Surrogate-model predictions

P63/mmc Ru(0001) on P42/nmc Nb4O5(100) by ML-estimated r²SCAN+rVV10 => work of separation 4.01 J/m²
antifluorite K2S(110) with a rhombohedral MnTiO3(01-12) overlayer by ML-estimated r²SCAN+rVV10 => work of separation 0.7 J/m²
P42/mmc PtS(110) on P21/m ZrS3(001) by ML-estimated r²SCAN+rVV10 => work of separation 0.47 J/m²
trigonal GeO2(10-10) with a palmierite-type Ba3P2O8(0001) overlayer by ML-estimated r²SCAN+rVV10 => work of separation 0.67 J/m²